According to ML-r2SCAN with HSE06 band edges, Cr_In in trigonal In4Bi2S9 (space group P-3c1) (growth conditions giving the lowest defect formation energy) (remark: further charges may be stable) has a formation energy with Fermi level in mid gap of 0.21 eV.
According to ML-r2SCAN with HSE06 band edges, Si vacancy in BeSiAs2 (space group I-42d) (in the growth that favours it most) (remark: further charges may be stable) has a formation energy with Fermi level in mid gap of 2.39 eV.
At the ML model of the study of a defect (r2SCAN, against HSE06's band edges) level, Li on Ni's site in Mg2Ni3O8 (space group C2/m) (remark: further charges may be stable) shows a defect's formation energy in mid-gap, under the growth that favours it of 3.30 eV.
According to ML-r2SCAN+rVV10 with HSE06 band edges, V_As in orthorhombic Ag2LiAsTeS3 (space group Pmn21) (growth conditions giving the lowest defect formation energy) (remark: further charges may be stable) has a formation energy with Fermi level in mid gap of 1.73 eV.
According to ML-r2SCAN with HSE06 band edges, C_O in hexagonal Ir2TiMg2O8 (space group P63mc) (growth conditions giving the lowest defect formation energy) (remark: further charges may be stable) has a formation energy with Fermi level in mid gap of 5.45 eV.
At the ML-r2SCAN+rVV10 with HSE06 band edges level, In on Sn's site in Sn3As3P (space group I213) (in the growth that favours it most) (remark: further charges may be stable) shows a formation energy with Fermi level in mid gap of 0.42 eV.
At the ML model of the study of a defect (r2SCAN, against HSE06's band edges) level, S vacancy in Cs2KInNi4S8 (space group I4/mcm) (remark: further charges may be stable) shows a defect's formation energy in mid-gap, under the growth that favours it of 1.12 eV.
At the ML model of the study of a defect (r2SCAN, against HSE06's band edges, with one trapped carrier's self-interaction removed) level, Li_Ca in tetragonal calcium peroxide (CaO2) (space group I4/mmm) (remark: further charges may be stable) shows a defect's formation energy in mid-gap, under the growth that favours it of -0.46 eV.
According to ML-r2SCAN with HSE06 band edges, Br_S in rhombohedral Co2Ge3S3 (space group R-3) (growth conditions giving the lowest defect formation energy) (remark: further charges may be stable) has a formation energy with Fermi level in mid gap of 1.80 eV.
According to ML-r2SCAN with HSE06 band edges, V_Se in tetragonal AlMn2AgSe4 (space group I-42m) (growth conditions giving the lowest defect formation energy) (remark: further charges may be stable) has a formation energy with Fermi level in mid gap of 2.75 eV.
According to ML-r2SCAN+rVV10 with HSE06 band edges, H_i in rhombohedral BiSbTe3 (space group R3m) (growth conditions giving the lowest defect formation energy) (remark: further charges may be stable) has a formation energy with Fermi level in mid gap of 1.59 eV.
According to ML-r2SCAN with HSE06 band edges, N_S in monoclinic Al5Bi3S12 (space group C2/m) (growth conditions giving the lowest defect formation energy) (remark: further charges may be stable) has a formation energy with Fermi level in mid gap of 1.74 eV.
At the ML-r2SCAN+rVV10 with HSE06 band edges level, Y on Ba's site in LiBaSb (space group P-6m2) (in the growth that favours it most) (remark: further charges may be stable) shows a formation energy with Fermi level in mid gap of 0.55 eV.
At the ML-r2SCAN with HSE06 band edges level, Mg on Li's site in Li8TaNb7O24 (space group R3) (in the growth that favours it most) (remark: further charges may be stable) shows a formation energy with Fermi level in mid gap of -1.39 eV.
At the ML-r2SCAN with HSE06 band edges level, a neodymium dopant on a copper site in orthorhombic Cu$_{3}$AsS$_{4}$ (at the chemical potential limit most favorable to the defect) (remark: further charges may be stable) shows a formation energy with Fermi level in mid gap of 2.92 eV.
According to an ML model of the study of a defect (r2SCAN, against HSE06's band edges), P_Se in tetragonal Zn3La4O4TeSe2S2 (space group I-4m2) (remark: further charges may be stable) has a defect's formation energy in mid-gap, under the growth that favours it of 0.36 eV.